Estimated by a model fitted to DFT

estimated r2SCAN+rVV10 run on cubic V3Sb(100)/MoSi2-type OsAl2(001) interface (remark: this method failed a lab check: work of separation) finished: work of separation = 3.27 J/m²